# Neural-network predictions for materials that may not exist (not calculations)

Calculations on an Y atom occupying a Sc lattice site (YSc) in ScOCl (scandium oxychloride) (Pmmn, orthorhombic) (at the chemical potential limit most favorable to the defect) with ML-r2SCAN+rVV10 with HSE06 band edges (remark: further charges may be stable) yield a formation energy with Fermi level in mid gap of 0.4 eV. With ML-r2SCAN with HSE06 band edges, we obtain for Ta on Ti's site in Sr3Ti2O7 (I4/mmm) (in the growth that favours it most) (remark: further charges may be stable) a formation energy with Fermi level in mid gap of -1.7 eV. Calculations on Mg on Sc's site in BiSc7Te12 (C2/m) with an ML model of the study of a defect (r2SCAN+rVV10, against HSE06's band edges) (remark: further charges may be stable) yield a defect's formation energy in mid-gap, under the growth that favours it of 0.0 eV. With ML-r2SCAN+rVV10 with HSE06 band edges, we obtain for a Ga atom occupying a Cd lattice site (GaCd) in ordered Mg0.25Cd0.75Te (P-43m, cubic) (at the chemical potential limit most favorable to the defect) (remark: further charges may be stable) a formation energy with Fermi level in mid gap of 0.2 eV. Calculations on the C interstitial (C(i)) in KEr2Be4Zn6P9 (P-1, triclinic) with an ML model of the study of a defect (r2SCAN+rVV10, against HSE06's band edges) (remark: further charges may be stable) yield a defect's formation energy in mid-gap, under the growth that favours it of 3.1 eV. Calculations on a Mn-for-Y substitution in hexagonal InO3Y (No. 185) (in the growth that favours it most) with ML-r2SCAN with HSE06 band edges (remark: further charges may be stable) yield a formation energy with Fermi level in mid gap of 1.4 eV. With ML-r2SCAN with HSE06 band edges, we obtain for the H interstitial (H(i)) in SrTiSiO5 (C2/c, monoclinic) (at the chemical potential limit most favorable to the defect) (remark: further charges may be stable) a formation energy with Fermi level in mid gap of -0.3 eV. Calculations on a P atom occupying a S lattice site (PS) in KCrS2 (potassium chromium disulfide) (R-3m, rhombohedral) (at the chemical potential limit most favorable to the defect) with ML-r2SCAN with HSE06 band edges (remark: further charges may be stable) yield a formation energy with Fermi level in mid gap of 1.4 eV. With an ML model of the study of a defect (r2SCAN+rVV10, against HSE06's band edges), we obtain for the H interstitial (H(i)) in Sn2GeTe3 (Pm, monoclinic) (remark: further charges may be stable) a defect's formation energy in mid-gap, under the growth that favours it of 1.4 eV. With ML-r2SCAN with HSE06 band edges, we obtain for Cl on O's site in ZnWO4 (P2/c) (in the growth that favours it most) (remark: further charges may be stable) a formation energy with Fermi level in mid gap of 0.9 eV. Calculations on a La atom occupying a Ba lattice site (LaBa) in Ba2SrTeO6 (R-3, rhombohedral) (at the chemical potential limit most favorable to the defect) with ML-r2SCAN with HSE06 band edges (remark: further charges may be stable) yield a formation energy with Fermi level in mid gap of 0.4 eV. Calculations on Ti on La's site in La2Ti2PtO9 (C2) (in the growth that favours it most) with ML-r2SCAN with HSE06 band edges (remark: further charges may be stable) yield a formation energy with Fermi level in mid gap of 2.3 eV. With ML-r2SCAN+rVV10 with HSE06 band edges, we obtain for an In antisite on the La site (InLa) in La2CuInSe5 (Cmc21, orthorhombic) (at the chemical potential limit most favorable to the defect) (remark: further charges may be stable) a formation energy with Fermi level in mid gap of 1.0 eV. With ML-r2SCAN with HSE06 band edges, we obtain for a Hg atom occupying a Pb lattice site (HgPb) in Pb3ZrTi2O9 (Cm, monoclinic) (at the chemical potential limit most favorable to the defect) (remark: further charges may be stable) a formation energy with Fermi level in mid gap of 0.7 eV. Calculations on the Be interstitial (Be(i)) in eulytine (bismuth orthosilicate) with an ML model of the study of a defect (r2SCAN, against HSE06's band edges, with one trapped carrier's self-interaction removed) (remark: further charges may be stable) yield a defect's formation energy in mid-gap, under the growth that favours it of 2.1 eV. Calculations on N on O's site in Mg2SiO4 (Cmc21) (in the growth that favours it most) with ML-r2SCAN with HSE06 band edges (remark: further charges may be stable) yield a formation energy with Fermi level in mid gap of 1.6 eV. With an ML model of the study of a defect (r2SCAN+rVV10, against HSE06's band edges, with one trapped carrier's self-interaction removed), we obtain for a Be atom occupying an Al lattice site (BeAl) in CuAlS2 (copper aluminum disulfide) (Pmc21, orthorhombic) (remark: further charges may be stable) a defect's formation energy in mid-gap, under the growth that favours it of -0.4 eV. With ML-r2SCAN with HSE06 band edges, we obtain for Cl on O's site in LaV3O9 (P21/m) (in the growth that favours it most) (remark: further charges may be stable) a formation energy with Fermi level in mid gap of 0.9 eV. Calculations on W on Ta's site in Ca2YTaO6 (P21/c) (in the growth that favours it most) with ML-r2SCAN with HSE06 band edges (remark: further charges may be stable) yield a formation energy with Fermi level in mid gap of -0.4 eV. With ML-r2SCAN+rVV10 with HSE06 band edges, we obtain for a Ti atom occupying a Ba lattice site (TiBa) in BaCd7S8 (Cm, monoclinic) (at the chemical potential limit most favorable to the defect) (remark: further charges may be stable) a formation energy with Fermi level in mid gap of 0.7 eV. With ML-r2SCAN with HSE06 band edges, we obtain for a Sr vacancy defect (VSr) in ordered Ba0.5Sr0.5MgOSe (P3m1, trigonal) (at the chemical potential limit most favorable to the defect) (remark: further charges may be stable) a formation energy with Fermi level in mid gap of 2.7 eV. Calculations on Br on Se's site in NaDySe2 (R-3m) (in the growth that favours it most) with ML-r2SCAN+rVV10 with HSE06 band edges (remark: further charges may be stable) yield a formation energy with Fermi level in mid gap of -0.5 eV. Calculations on an Y antisite on the Ga site (YGa) in Y3Ga5O12 (yttrium gallium garnet) (P21/m, monoclinic) (at the chemical potential limit most favorable to the defect) with ML-r2SCAN with HSE06 band edges (remark: further charges may be stable) yield a formation energy with Fermi level in mid gap of 1.0 eV. With ML-r2SCAN with HSE06 band edges, we obtain for a Sm antisite on the Sr site (SmSr) in Sr8Sm8BiSb7S32 (P-1, triclinic) (at the chemical potential limit most favorable to the defect) (remark: further charges may be stable) a formation energy with Fermi level in mid gap of 0.3 eV. Calculations on a Ti atom occupying an Al lattice site (TiAl) in BiAlO3 (R3c, rhombohedral) with an ML model of the study of a defect (r2SCAN, against HSE06's band edges, with one trapped carrier's self-interaction removed) (remark: further charges may be stable) yield a defect's formation energy in mid-gap, under the growth that favours it of 0.0 eV. Calculations on a Sr vacancy defect (Va(Sr)) in Sr2SbV3O11 (P-1, triclinic) (at the chemical potential limit most favorable to the defect) with ML-r2SCAN with HSE06 band edges (remark: further charges may be stable) yield a formation energy with Fermi level in mid gap of 1.9 eV. With ML-r2SCAN with HSE06 band edges, we obtain for a Ba vacancy defect (VBa) in BaSi6N8 (Imm2, orthorhombic) (at the chemical potential limit most favorable to the defect) (remark: further charges may be stable) a formation energy with Fermi level in mid gap of 3.8 eV. With ML-r2SCAN with HSE06 band edges, we obtain for Sr on Ag's site in AgZn2GaSe4 (I-42m) (in the growth that favours it most) (remark: further charges may be stable) a formation energy with Fermi level in mid gap of 1.6 eV. With ML-r2SCAN with HSE06 band edges, we obtain for a N atom occupying an O lattice site (NO) in orthorhombic perovskite bismuth indate (Pna21, orthorhombic) (at the chemical potential limit most favorable to the defect) (remark: further charges may be stable) a formation energy with Fermi level in mid gap of 2.5 eV. With ML-r2SCAN with HSE06 band edges, we obtain for a Zn atom occupying a Si lattice site (ZnSi) in orthorhombic iron disilicide (at the chemical potential limit most favorable to the defect) (remark: further charges may be stable) a formation energy with Fermi level in mid gap of 1.4 eV. Calculations on a Bi interstitial (Bi(i)) in Ag2MnO2(BiO4) (P-1, triclinic) (at the chemical potential limit most favorable to the defect) with ML-r2SCAN with HSE06 band edges (remark: further charges may be stable) yield a formation energy with Fermi level in mid gap of 2.6 eV. With ML-r2SCAN with HSE06 band edges, we obtain for a Ti atom occupying a Ta lattice site (TiTa) in natrotantite (Na2Ta4O11) (at the chemical potential limit most favorable to the defect) (remark: further charges may be stable) a formation energy with Fermi level in mid gap of 0.4 eV.